Machine-learning estimates, not calculations

According to surrogate r2SCAN+rVV10, Cu3TaSe4(110) (P-43m) on an AlF3(11-20) (R-3c) substrate has an ideal work of separation of 0.4 J m-2.
According to surrogate r2SCAN+rVV10, V(110) on GaN(11−20) (wurtzite structure) (remark: this method failed its lab check) has an ideal work of separation of 3.43 J m-2.
According to surrogate r2SCAN+rVV10, Nb5Ge3(110) (I4/mcm) on a Zn(10-10) (P63/mmc) substrate has an ideal work of separation of 3.06 J m-2.
According to surrogate r2SCAN+rVV10, Re(10-10) (P63/mmc) on a Ti(10-10) (P63/mmc) substrate has an ideal work of separation of 5.34 J m-2.
According to surrogate r2SCAN+rVV10, ZnSnSb2(110) (I-42d) on a BN(0001) (P63/mmc) substrate has an ideal work of separation of 0.26 J m-2.
At the surrogate r2SCAN+rVV10 level, InBi(102) (P4/nmm) on an As2Te3(201) (C2/m) substrate (remark: this method failed a lab check: work of separation) shows an ideal work of separation of 0.32 J m-2.
According to surrogate r2SCAN+rVV10, Fm-3m Au(111) on P63/mmc Na3P(10-10) (remark: this method failed a lab check: work of separation) has an ideal work of separation of 0.9 J m-2.
According to surrogate r2SCAN+rVV10, PrHg(110) (Pm-3m) on a PdGa(110) (P213) substrate has an ideal work of separation of 2.51 J m-2.
According to surrogate r2SCAN+rVV10, R-3m PdCoO2(01-12) on Pm-3m FeRh(100) has an ideal work of separation of 3.55 J m-2.
At the surrogate r2SCAN+rVV10 level, ZnSe(110) (F-43m) on a ZrCl2(0001) (R3m) substrate shows an ideal work of separation of 0.19 J m-2.
According to surrogate r2SCAN+rVV10, Ir3Ge7(110) (Im-3m) on a PtCoO2(01-12) (R-3m) substrate has an ideal work of separation of 1.9 J m-2.
At the surrogate r2SCAN+rVV10 level, Ag3Sn(001) (Pmmn) on a Ti5Te4(110) (I4/m) substrate shows an ideal work of separation of 0.8 J m-2.